These notes report only estimates from a machine-learned model of what the named methods would give, not calculations or measurements. Some random noise has been added.

Note on interstitial Fe sitting between the La (fcc) film and the Ge (110) surface (remark: an idealized interface): minimum segregation energy (interface minus semiconductor interior, at the most favourable site) with estimated DFT-r2SCAN is -2.5 eV.
Estimated DFT-r2SCAN puts the bulk-to-interface segregation energy for substitutional P on the Si site at the junction of TiAl and Si (110) (remark: an idealized interface) at -1.10 eV.
Method: estimated DFT-r2SCAN; property: energy of segregation (dopant at the optimal interface site minus dopant in the semiconductor); structure: one Al atom in place of a host Si atom in the interfacial region of Sb/Si (100) (remark: an idealized interface); value: -1.02 eV.
The entry for the Cr interstitial where Er5Si3 meets Si (100) (remark: an idealized interface) records the estimated DFT-r2SCAN solute segregation energy (energy with the dopant at its preferred interface site less that with it in the semiconductor) as -2.1 eV.
The predicted segregation energy (best interface site versus semiconductor bulk, negative values favour pile-up) for substitutional Mg on the Si site at the junction of Ta and SiGe (110) (remark: an idealized interface), using estimated DFT-r2SCAN, is -2.3 eV.
The minimum segregation energy (interface minus semiconductor interior, at the most favourable site) that estimated DFT-r2SCAN assigns to the Cu_i defect at the buried interface of Rh2Sn-covered Ge (100) (remark: an idealized interface) is about -1.06 eV.
Our estimated DFT-r2SCAN estimate of the segregation energy (best interface site versus semiconductor bulk, negative values favour pile-up) for one N atom in an interstitial position at an interface site in the TiAl3/Si (111) stack (remark: an idealized interface) is -1.86 eV.
For reference, the estimated DFT-r2SCAN energy of segregation (dopant at the optimal interface site minus dopant in the semiconductor) for an extra Ni atom between lattice sites where BaGe6 meets Si (100) (remark: an idealized interface) is -1.19 eV.
Entry for B on a host lattice site at an interface site in the Mg/Si (111) stack (remark: an idealized interface): estimated DFT-r2SCAN segregation energy per dopant atom = -0.3 eV.
Estimated DFT-r2SCAN segregation energy (best interface site versus semiconductor bulk, negative values favour pile-up) for one Se atom in place of a host Si atom at the junction of NiGe and SiGe (110) (remark: an idealized interface): about -2.2 eV.
For the Cr_i defect at the Si (110) face beneath a layer of Lu (hcp) (remark: an idealized interface), the interfacial segregation energy expected from estimated DFT-r2SCAN is -1.4 eV.
